Estimated by a model fitted to DFT

## tetragonal titanium aluminide (001) on a cubic platinum(100) substrate
surrogate r2SCAN+rVV10 results
W<sub>sep</sub>: 7.51 J/m²

## hexagonal hafnium diboride (0001) on a monoclinic molybdenum dioxide (10-1) substrate
surrogate r2SCAN+rVV10 results
W<sub>sep</sub>: 4 J/m²

## monoclinic zinc metavanadate (10-1) on a titanium dioxide (101) [P4<sub>2</sub>/mnm] substrate
surrogate r2SCAN+rVV10 results
W<sub>sep</sub>: 0.74 J/m²

## hexagonal vanadium aluminum carbide (10-10) on a hexagonal InGaO<sub>3</sub>(0001) substrate
surrogate r2SCAN+rVV10 results
remark: this method failed a lab check: work of separation
W<sub>sep</sub>: 1.69 J/m²

## cubic lithium sulfide (110) on a cubic sodium chloride (100) substrate
surrogate r2SCAN+rVV10 results
W<sub>sep</sub>: 0.47 J/m²

## Fm-3m ScAs(100) on Fd-3m TiW(100) [bcc (100)]
surrogate r2SCAN+rVV10 results
W<sub>sep</sub>: 2.24 J/m²

## Pm-3m TbMg(100) on P63/mmc PdTe(10-10)
surrogate r2SCAN+rVV10 results
W<sub>sep</sub>: 2.96 J/m²

## hexagonal niobium diselenide (0001) on a cubic gadolinium antimonide (100) substrate
surrogate r2SCAN+rVV10 results
W<sub>sep</sub>: 1.5 J/m²

## orthorhombic Ag<sub>3</sub>Sn(100) on an orthorhombic aluminum tetraoxycarbide (110) substrate
surrogate r2SCAN+rVV10 results
remark: this method failed a lab check: work of separation
W<sub>sep</sub>: 0.51 J/m²

## Pnma ZrGe(010) on P4/nmm ZrSiS(001)
surrogate r2SCAN+rVV10 results
W<sub>sep</sub>: 1.37 J/m²

## I4/mmm Gd2BiO2(101) on P63/mmc Ti2AlN(0001)
surrogate r2SCAN+rVV10 results
W<sub>sep</sub>: 2.77 J/m²

## cubic cobalt monosilicide (110) on a tetragonal magnesium fluoride (100) substrate
surrogate r2SCAN+rVV10 results
remark: this method failed a lab check: work of separation
W<sub>sep</sub>: 0.28 J/m²

## cubic potassium fluoride (100) on an orthorhombic tin sesquisulfide (001) substrate
surrogate r2SCAN+rVV10 results
W<sub>sep</sub>: 0.19 J/m²

## cubic indium arsenide (100) on a rhombohedral KPrS<sub>2</sub>(10-14) substrate
surrogate r2SCAN+rVV10 results
W<sub>sep</sub>: 0.61 J/m²

## rock salt-type lithium fluoride (110)–sodium(110) interface
surrogate r2SCAN+rVV10 results
remark: this method failed a lab check: a work of adhesion's change between two substrates
W<sub>sep</sub>: 0.37 J/m²

## orthorhombic ruthenium diboride (001) on a tetragonal AlInAs<sub>2</sub>(112) [zincblende (110)] substrate
surrogate r2SCAN+rVV10 results
remark: this method failed a lab check: work of separation
W<sub>sep</sub>: 1.9 J/m²

## rhombohedral molybdenum diboride (10-14) on a cubic silver bromide (100) substrate
surrogate r2SCAN+rVV10 results
remark: this method failed a lab check: work of separation
W<sub>sep</sub>: 1.15 J/m²

## orthorhombic titanium digermanide (010) on a tetragonal chromium dioxide (101) substrate
surrogate r2SCAN+rVV10 results
W<sub>sep</sub>: 2.49 J/m²

## cubic aluminum(111) on a monoclinic manganese phosphorus trisulfide (001) substrate
surrogate r2SCAN+rVV10 results
remark: this method failed a lab check: work of separation
W<sub>sep</sub>: 0.37 J/m²

## tetragonal hafnium oxide (001) on a hexagonal tungsten disulfide (0001) substrate
surrogate r2SCAN+rVV10 results
W<sub>sep</sub>: 0.35 J/m²

## orthorhombic BaPd(010) on an orthorhombic vanadium monoboride (010) substrate
surrogate r2SCAN+rVV10 results
W<sub>sep</sub>: 1.67 J/m²

## I4/mmm XeF2(101) on I-4 ZnGa2Te4(100)
surrogate r2SCAN+rVV10 results
W<sub>sep</sub>: 0.15 J/m²

## hexagonal pentatitanium trisilicide (10-10) on a cubic ruthenium aluminide (110) substrate
surrogate r2SCAN+rVV10 results
W<sub>sep</sub>: 5.03 J/m²

## P-62m Pt2Ge(10-10) on Pnma Sr3SiO(100)
surrogate r2SCAN+rVV10 results
remark: this method failed a lab check: work of separation
W<sub>sep</sub>: 2.33 J/m²

## hexagonal aluminum diboride (10-12) on a tetragonal Ti<sub>5</sub>Se<sub>4</sub>(110) substrate
surrogate r2SCAN+rVV10 results
W<sub>sep</sub>: 1.31 J/m²

## cubic sodium selenide (111) on a trigonal silica(10-10) substrate
surrogate r2SCAN+rVV10 results
W<sub>sep</sub>: 1.23 J/m²

## cubic YPt<sub>2</sub>(110) on an orthorhombic AlGaN<sub>2</sub>(100) [wurtzite (11-20)] substrate
surrogate r2SCAN+rVV10 results
remark: this method failed a lab check: work of separation
W<sub>sep</sub>: 2.17 J/m²

## Au(001) on YB2(10−11) (aluminium diboride structure)
surrogate r2SCAN+rVV10 results
remark: this method has passed no lab check, and failed one on pairs that react
W<sub>sep</sub>: 2.85 J/m²

## tetragonal tantalum phosphide (001) on a cubic dititanium carbide (100) substrate
surrogate r2SCAN+rVV10 results
W<sub>sep</sub>: 3.78 J/m²

## rhombohedral Bi<sub>2</sub>Te<sub>2</sub>Se(0001) on a monoclinic PbTi<sub>3</sub>O<sub>7</sub>(100) substrate
surrogate r2SCAN+rVV10 results
W<sub>sep</sub>: 0.28 J/m²

## hexagonal nickel antimonide (0001) on a tetragonal Ba<sub>2</sub>ZnN<sub>2</sub>(110) substrate
surrogate r2SCAN+rVV10 results
remark: this method failed a lab check: work of separation
W<sub>sep</sub>: 1.92 J/m²

## cubic NdPt<sub>2</sub>(100) on a cubic TiTc(100) substrate
surrogate r2SCAN+rVV10 results
W<sub>sep</sub>: 4.1 J/m²